Machine-learning estimates, not calculations

spinel zinc rhodium oxide (111)/cubic MgRh₂O₄(111) was studied in estimated r2SCAN+rVV10, where its interfacial work of separation equals 2.9 J m⁻². tetragonal zirconium monosulfide (001)/cubic strontium fluoride (111) was studied in estimated r2SCAN+rVV10 (remark: this method failed a lab check: work of separation), where its interfacial work of separation equals 0.6 J m⁻².